{"compound": "Cd₂InGaGe₂N₆", "space_group": "Pna2₁", "method": "ML-r2SCAN", "electronic part of the relative permittivity at the r²SCAN level": 6.2}